Within ML-r2SCAN+rVV10 with HSE06 band edges, LiAlGe(100)/ZnV2O6(10-1), coincidence cell 2 is found to have a valence-band edge of LiAlGe above that of ZnV2O6 of 3.32 eV. Fm-3m K2Te(111) on R-3m SnSb2Te4(0001) was studied in ML-r2SCAN+rVV10 with HSE06 band edges, where its valence-band edge of K2Te above that of SnSb2Te4 equals -0.02 eV. KF(100)/cubic GeTe(100) was studied in ML-r2SCAN+rVV10 with HSE06 band edges, where its valence-band edge of KF above that of GeTe equals -3.88 eV. P2/c InNbO4(110) on Cmcm MgTi2O5(001) was studied in ML-r2SCAN+rVV10 with HSE06 band edges, where its valence-band edge of InNbO4 above that of MgTi2O5 equals -0.26 eV. Within ML-r2SCAN+rVV10 with HSE06 band edges, SnWO4(010)/cubic C(100), coincidence cell 3 is found to have a valence-band edge of SnWO4 above that of C of 0.15 eV. I4/mmm Ba2ZrO4(001) on P-3m1 Ba5Ta4O15(0001) was studied in ML-r2SCAN+rVV10 with HSE06 band edges, where its valence-band edge of Ba2ZrO4 above that of Ba5Ta4O15 equals 1.11 eV. Within ML-r2SCAN+rVV10 with HSE06 band edges, F-43m AlAs(110) on Pbam Ca2SnO4(101) is found to have a valence-band edge of AlAs above that of Ca2SnO4 of 2.37 eV. P-3m1 CaO2H2(0001) on Pmc21 ScAlN2(110) [wurtzite (10-10)] was studied in ML-r2SCAN+rVV10 with HSE06 band edges, where its valence-band edge of CaO2H2 above that of ScAlN2 equals -2.72 eV. PbSe(111)/CsN3(110) was studied in ML-r2SCAN+rVV10 with HSE06 band edges, where its valence-band edge of PbSe above that of CsN3 equals 2.03 eV. Within ML-r2SCAN+rVV10 with HSE06 band edges, ZnSnAs2(110)/tetragonal ZrO2(001) is found to have a valence-band edge of ZnSnAs2 above that of ZrO2 of 3.86 eV. Within ML-r2SCAN+rVV10 with HSE06 band edges, F-43m ZnTe(110) on Pnma GeSe(001) is found to have a valence-band edge of ZnTe above that of GeSe of -0.31 eV. SnS2(0001)/cubic LaAlO3(110) was studied in ML-r2SCAN+rVV10 with HSE06 band edges, where its valence-band edge of SnS2 above that of LaAlO3 equals 0.05 eV. Within ML-r2SCAN+rVV10 with HSE06 band edges, LuTaO4(010)/monoclinic Ga2O3(100) is found to have a valence-band edge of LuTaO4 above that of Ga2O3 of -0.59 eV. Within ML-r2SCAN+rVV10 with HSE06 band edges, SrS2(100)/CuInS2(110) is found to have a valence-band edge of SrS2 above that of CuInS2 of 0.12 eV. SnO2(100)/cubic C(110) was studied in ML-r2SCAN+rVV10 with HSE06 band edges, where its valence-band edge of SnO2 above that of C equals -1.63 eV. RbTbSe2(10-14)/ZrSiO4(110) was studied in ML-r2SCAN+rVV10 with HSE06 band edges (remark: 4f levels left out), where its valence-band edge of RbTbSe2 above that of ZrSiO4 equals 3.86 eV. Within ML-r2SCAN+rVV10 with HSE06 band edges, Ca2GeO4(010)/Cu3TaS4(110) is found to have a valence-band edge of Ca2GeO4 above that of Cu3TaS4 of -2.02 eV. Within ML-r2SCAN+rVV10 with HSE06 band edges, Si(111)/rhombohedral ErOF(01-12), coincidence cell 2 (remark: 4f levels left out) is found to have a valence-band edge of Si above that of ErOF of 3.99 eV. CsPbCl3(110)/ZnAl2O4(110) was studied in ML-r2SCAN+rVV10 with HSE06 band edges, where its valence-band edge of CsPbCl3 above that of ZnAl2O4 equals 2.37 eV. AlN(10-10)/rhombohedral BaTiO3(11-20) was studied in ML-r2SCAN+rVV10 with HSE06 band edges, where its valence-band edge of AlN above that of BaTiO3 equals 1.63 eV. Ag2BaS2(10-11)/CaMg2As2(10-11) was studied in ML-r2SCAN+rVV10 with HSE06 band edges, where its valence-band edge of Ag2BaS2 above that of CaMg2As2 equals -0.92 eV. Within ML-r2SCAN+rVV10 with HSE06 band edges, CaO(100)/YScO3(001), coincidence cell 3 is found to have a valence-band edge of CaO above that of YScO3 of 0.10 eV. Within ML-r2SCAN+rVV10 with HSE06 band edges, Na2Te(111)/YNiSb(100) is found to have a valence-band edge of Na2Te above that of YNiSb of -2.50 eV. Within ML-r2SCAN+rVV10 with HSE06 band edges, tetragonal HfO2(001)/ZnAs2(100) is found to have a valence-band edge of HfO2 above that of ZnAs2 of -4.44 eV.